A fitted model's guesses for known or invented materials (not first-principles results).

We ran ML-r²SCAN+rVV10 on a Ta(110) (Im-3m)/Ba₂ZnBi₂(010) (Ibam) junction (remark: this method failed a lab check) and found that its ideal work of separation is 1.52 J/m2.

We ran an ML model of the study of adsorption in HSE06+D4 (starting from r²SCAN's structures) on a (10-14)-oriented SrSn(BO₃)₂ surface (No. 148) and found that its adsorption energy of hydrogen from HSE06 with the D4 dispersion correction is 0.17 eV.

When the interface between crystalline Ir₃HfC₄ and amorphous ZrO₂ is calculated with ML-r2SCAN (remark: a learned potential made the glass), the unrelaxed interfacial separation energy per unit area is 2.32 J/m2.

When a ScIr₂/Cd₂SeTe(001) stack is calculated with ML-r2SCAN, the interfacial energy σ is 0.34 J/m2.

When Cs₂AuSn (No. 120) is calculated with ML-r2SCAN, the ΔEf is -0.34 eV/atom.

We ran ML-r2SCAN on Sc₃Al₆Cr₃Ge₁₀ (No. 216) and found that its ΔEf is -0.23 eV/atom.

We ran ML-r²SCAN+rVV10 with HSE06 band edges on the Ti₂AlN(0001) (P6₃/mmc)/AgLaOS(001) (P4/nmm) interface, coincidence cell 3 (remark: this method failed a lab check) and found that its Schottky barrier to the conduction band is 0.91 eV.

We ran ML-r²SCAN+rVV10 on a (11-1)-oriented NbS₂ICl surface (No. 2) and found that its surface energy γ is 0.23 J/m2.

When MoS₂(0001) (P6₃/mmc) grown on Bi₂Te₂Se(0001) (R-3m), coincidence cell 2 is calculated with ML-r²SCAN+rVV10 with HSE06 band edges, the valence band offset ΔEv (positive if lower in the substrate) is -0.31 eV.

When the interface between largely disordered HfY and amorphous Al₂O₃ is calculated with ML-r2SCAN (remark: a learned potential made the glass), the unrelaxed interfacial separation energy per unit area is 4.53 J/m2.

When CuAu(101)/ZrO₂(110) (polar orthorhombic hafnia structure) is calculated with ML-r²SCAN+rVV10 (remark: this method failed a lab check), the ideal work of separation is 1.18 J/m2.

When Ag₃InAl₂Se₆ (No. 82) is calculated with ML-HSE06+D3, the predicted energy band gap is 1.87 eV.

We ran ML-r2SCAN on Th2S5 (Pbcn) and found that its hole effective mass is 0.50 m₀.

When the junction between AlGaAs (50% Al) and AlGaAs (31.25% Al), pseudomorphic on AlP(001) is calculated with ML-HSE06 + SOC (remark: this method failed a lab check), the conduction band offset ΔEc (positive if lower in the first layer) is 0.11 eV.

We ran ML-r²SCAN+rVV10 on Ba₃Ga₂ (No. 139) and found that its bulk modulus is 20.0 GPa.

We ran ML-r2SCAN on BaMg₄In₇Ni₄Pd₂ (No. 160) and found that its bulk modulus is 72 GPa.

When Na₇Sr₇Hg₇Bi₇AsP (No. 14) is calculated with ML-r2SCAN, the r2SCAN electronic dielectric constant is 15.0.

We ran ML-r2SCAN on Mg₅NiGa₄ (No. 123) and found that its unscreened plasma frequency is 8.09 eV.

When a (100)-oriented In₂AlP₃ surface (No. 1) is calculated with ML-RPBE, the RPBE adsorption energy of C is 3.84 eV.

We ran ML-r2SCAN on ZnTi(PO₄)₂ (No. 12) and found that its ΔEf is -2.52 eV/atom.

When a (010)-oriented TlAuBr₆ surface (No. 2) is calculated with ML-r²SCAN+rVV10, the VBM depth below vacuum is 7.16 eV.

We ran ML-HSEsol on NbMoO₅ (No. 2) and found that its predicted energy band gap is 1.49 eV.

We ran ML-r²SCAN+rVV10 with HSE06 band edges on Rb₂PtCl₆(100) (Fm-3m) grown on RbBr(100) (Fm-3m) and found that its valence band offset ΔEv (positive if lower in the substrate) is -0.06 eV.

When monolayer BiOBr on Y(10-10) is calculated with ML-r²SCAN+rVV10, the unrelaxed separation energy per unit area is 2.04 J/m2.

When Fm-3m HoAs(100) on Cmce BaSiN2(010) is calculated with ML-r²SCAN+rVV10 with HSE06 band edges (remark: this method failed a lab check; 4f levels left out), the Schottky barrier to the conduction band is 3.84 eV.

We ran ML-r²SCAN and r²SCAN+rVV10 on Ba₂MnTe₃ (No. 62) and found that its static dielectric constant κ is 11.5.

We ran ML-r²SCAN+rVV10 on Ta2NiO4Se2 (Pm) and found that its ΔEf is -2.07 eV/atom.

When monolayer Bi₂Te₃ contacted by Pt₃Sn(111) is calculated with ML-r²SCAN+rVV10, the unrelaxed separation energy per unit area is 1.13 J/m2.

We ran ML-HSE06 on CsK3Li2H12Ir2 (C2/c) and found that its predicted energy band gap is 4.36 eV.

When amorphous Sr93Ir7 oxynitride with 55% N is calculated with ML-r²SCAN+rVV10 (remark: a learned potential made the glass), the gravimetric density is 4.35 g/cm3.

When CsIn₂NbO₆ (No. 14) is calculated with ML-HSE06 (remark: without LO-TO splitting), the highest-frequency Γ mode without LO–TO splitting is 800 cm⁻¹.

When manganese orthostannate (No. 74) is calculated with ML-r2SCAN, the bulk modulus is 144 GPa.